# A fitted model's guesses (not calculations)

When orthorhombic Au2 Cr3 Cu2 Gd1 O14 (Pbcm) is calculated with ML-r2SCAN+U, the predicted E$_{g}$ is 0.33 eV.
We ran ML-DFT (r2SCAN) on the ZrGa/Ga$_{2}$AsP(110) interface and found that its interfacial energy γ is 0.20 J/m2.
When monoclinic In2 O1 Te2 (Cm) (temperature: 300) is calculated with ML-r2SCAN+rVV10, the isotropic average of the lattice thermal conductivity tensor at 300 K without isotopic disorder (phonon Boltzmann equation, r2SCAN meta-GGA) is 2.53 W/m-K.
We ran ML-r2SCAN+rVV10 with HSE06 band edges on a lead dopant on a bismuth site in Cs$_{3}$Bi$_{2}$Br$_{9}$ perovskite (at the allowed chemical potentials that minimize its formation energy) (remark: further charges may be stable) and found that its midgap formation energy is 0.24 eV.
We ran ML-DFT (r2SCAN) on monoclinic Ca2 O8 Rh3 Sc1 (P2$_{1}$) and found that its average electron effective mass is 2.25 m_0.
When tetragonal Hg4 In7 P1 Se13 (P$\bar{4}$2m) is calculated with ML-r2SCAN+rVV10, the isotropic average of the lattice thermal conductivity tensor at 300 K without isotopic disorder (phonon Boltzmann equation, r2SCAN meta-GGA) is 0.64 W/m-K.
When Si-P-Pb-O glass (cation ratio Si:P:Pb = 64:24:12) is calculated with ML-r2SCAN+rVV10 (remark: a learned potential made the glass), the formation energy relative to the pure elements is -2.66 eV atom⁻¹.
We ran ML-r2SCAN+rVV10 on amorphous Hf45Mg43Cu12 oxide (remark: a learned potential made the glass) and found that its dens. is 6.97 g/cc.
We ran ML-r2SCAN, from the Fermi surface on trigonal Ba1 Cu1 Si4 (P$\bar{3}$m1) and found that its ⟨ħω_p⟩ is 4.29 eV.
When ZrVFe2Si3 (P42/mmc) is calculated with ML-DFT (r2SCAN), the intrinsic resistivity at 300 K is 83 μΩ cm.
When La$_{2}$O$_{2}$S(0001) (P$\bar{3}$m1) contacted by AuZn(110) (Pm$\bar{3}$m), fit 2 is calculated with ML-r2SCAN+rVV10 with HSE06 band edges (remark: this method failed a lab check), the Φ$_{Bn}$ is 1.71 eV.
We ran ML-DFT (r2SCAN) on hexagonal F1 H1 Tb2 Te2(11$\bar{2}$2) (P$\bar{6}$m2) (remark: 4f levels left out) and found that its IP is 4.93 eV.
We ran ML-DFT (r2SCAN) on tetragonal Hf1 Li6 Nb1 S8 (P$\bar{4}$m2) and found that its ΔE$_{f}$ is -1.36 eV atom⁻¹.
We ran ML-DFT (r2SCAN) on P on Al's site in AlN (P63mc) (remark: further charges may be stable) and found that its charge-state transition level (+1/0) referenced to the VBM is 3.58 eV.
When Er on Ga's site in Ga2TeS2 (I41md) (in the growth that favours it most) is calculated with ML-r2SCAN+rVV10 with HSE06 band edges (remark: further charges may be stable), the midgap formation energy is 1.68 eV.
When a dilute Ba solute in Ag (P63/mmc) is calculated with ML-DFT (r2SCAN), the solution energy relative to the elemental solute is 0.87 eV.